Machine-learning estimates, not calculations

At the ML-estimated r²SCAN level, Se migration by the interstitial mechanism in AlN [P63mc] (wurtzite, charge 0) shows a migration barrier of 1.3 eV.
According to ML-predicted r²SCAN, C migration by the interstitial mechanism in MgO [Fm-3m] (rock-salt, charge -2) has a migration barrier of 2.24 eV.
At the estimated r²SCAN level, W interstitial migration in cuprite Cu2O [No. 224] (q = +3) shows a migration barrier of 1.05 eV.
According to ML-predicted r²SCAN, Re interstitial migration in 4H-SiC [No. 186] (q = +1) has a migration barrier of 2.91 eV.
According to ML-predicted r²SCAN, vacancy-mediated Li diffusion on the Ga sublattice in β-Ga2O3 [No. 12] (q = -5) has a migration barrier of 1.63 eV.
According to ML-predicted r²SCAN, vacancy-mediated Se diffusion on the O sublattice in bixbyite In2O3 [No. 206] (q = +2) has a migration barrier of 2.28 eV.
According to ML-HSE, O interstitial migration in diamond-cubic C [No. 227] (q = 0) has a migration barrier of 3.54 eV.
At the ML-r²SCAN level, vacancy-mediated La diffusion on the Zn sublattice in wurtzite ZnO [No. 186] (q = -1) shows a migration barrier of 1.59 eV.
At the surrogate HSE level, P interstitial migration in bixbyite Y2O3 [No. 206] (q = -1) shows a migration barrier of 1.43 eV.
According to ML-r²SCAN, Au interstitial migration in rhombohedral YOF [No. 166] (q = +2) has a migration barrier of 1.64 eV.
At the ML-r²SCAN level, Sn interstitial migration in zinc-blende GaSb [No. 216] (q = 0) shows a migration barrier of 0.77 eV.
At the surrogate r²SCAN level, Al interstitial migration in zinc-blende InP [No. 216] (q = +1) shows a migration barrier of 1.2 eV.